Properties predicted by machine learning for known or invented materials (not calculations)

With ML-r²SCAN, we obtain for Cu with Ba in solid solution (450 K) a free energy of grain boundary segregation of -2.3 eV.